Approximate values: calculated results with some random noise added.

Note that the approximate PBE0 transition level ε(+/0) measured from the VBM for F on O's site next to Li on Be's site in wurtzite BeO (P63mc) is about 0.6 eV.
The approximate DFT-r2SCAN value of the transition level ε(+/0) measured from the VBM for the P<sub>Ge</sub>–P<sub>Si</sub> pair in zinc-blende Si<sub>0.5</sub>Ge<sub>0.5</sub> (F-43m, chemically ordered alloy) (remark: P_Ge–P_Si can rearrange into a lower defect) is 0.2 eV.
Method: approximate DFT-r2SCAN; property: transition level ε(+/0) measured from the VBM; structure: the Sc<sub>Mg</sub>–Sc<sub>Mg</sub> pair in MgO; value: 5.12 eV.
Going by approximate DFT-HSE06, the transition level ε(2+/+) measured from the VBM for the Mg<sub>Al</sub>–V<sub>N</sub> pair in AlN should be 1.30 eV.
The value we adopt for the approximate DFT-HSE06 transition level ε(2-/3-) measured from the VBM of the C<sub>Si</sub>–V<sub>Si</sub> pair in 4H-SiC (P6<sub>3</sub>mc) (remark: C_Si–v_Si can rearrange into a lower defect) is 2.82 eV.
Property: transition level ε(2-/4-) measured from the VBM; system: the V<sub>O</sub>–V<sub>O</sub> pair in alpha-Al<sub>2</sub>O<sub>3</sub> (R-3c) (remark: v_O–v_O(-4) may not be converged; the host may rearrange around v_O–v_O(-4)); approximate DFT-r2SCAN value: about 7.13 eV.
The entry for the Sr<sub>Hf</sub>–V<sub>O</sub> pair in monoclinic HfO<sub>2</sub> (P2<sub>1</sub>/c) records the approximate DFT-HSE06 transition level ε(-/2-) measured from the VBM as about 4.38 eV.
The approximate DFT-HSE06 value of the transition level ε(+/-) measured from the VBM for Sn on Ga's site next to interstitial O in InGaZnO4 (P2/m, an ordered alloy) (remark: Sn_Ga–O_i(+1) is lower with its parts further apart) is 1.61 eV.
In approximate PBE0, the transition level ε(3+/2+) measured from the VBM associated with C on N's site next to Mg on Si's site in beta-Si3N4 (P63/m) (remark: C_N–Mg_Si(+3) can rearrange into a lower defect; C_N–Mg_Si can rearrange into a lower defect) is about 0.94 eV.
For a system consisting of the O<sub>N</sub>–V<sub>N</sub> pair in β-Si<sub>3</sub>N<sub>4</sub> (remark: O_N–v_N(-2) has rearranged away from the named sites; the host may rearrange around O_N–v_N(-3)), the approximate PBE0 transition level ε(2-/3-) measured from the VBM is about 5.9 eV.
Next is the N<sub>O</sub>–Zn<sub>Ga</sub> pair in monoclinic InGaZnO<sub>4</sub> (P2/m, chemically ordered alloy) (remark: the host may rearrange around N_O–Zn_Ga(+2)), where approximate DFT-r2SCAN puts the transition level ε(2+/-) measured from the VBM at about 1.08 eV.
Note that the approximate DFT-HSE06 transition level ε(+/0) measured from the VBM for the Ga<sub>Si</sub>–S<sub>O</sub> pair in low quartz (SiO<sub>2</sub>) is about 1.9 eV.
The approximate DFT-r2SCAN result for the transition level ε(+/0) measured from the VBM of P on C's site in C (Fd-3m) is about 4.17 eV.
[approximate DFT-HSE06] The transition level ε(0/2-) measured from the VBM for the Zn<sub>Ga</sub>–V<sub>Ga</sub> pair in GaSb (remark: the host may rearrange around Zn_Ga–v_Ga(0)) is -0.09 eV.
For the transition level ε(+/-) measured from the VBM of the Si<sub>Ge</sub>–H<sub>i</sub> pair in Ge, approximate DFT-r2SCAN yields about 0.0 eV.
For reference, the approximate PBE0 transition level ε(+/-) measured from the VBM for Ta on Hf's site next to interstitial O in HfZrO4 (Pc, an ordered alloy) is 2.60 eV.
Entry for the C<sub>S</sub>–Nb<sub>Mo</sub> pair in 2H-MoS<sub>2</sub> (P6<sub>3</sub>/mmc): approximate DFT-HSE06 transition level ε(-/2-) measured from the VBM = about 1.40 eV.
Q: What is the approximate DFT-r2SCAN transition level ε(-/2-) measured from the VBM for the V<sub>O</sub>–V<sub>O</sub> pair in m-HfO<sub>2</sub>? A: 4.28 eV.
